Surrogate-model predictions for possibly hypothetical materials

Compound  Space group  System  Functional  γ_surf [J m-2]
UInBa4O8  Cmmm  (021) face  ML-r²SCAN  0.78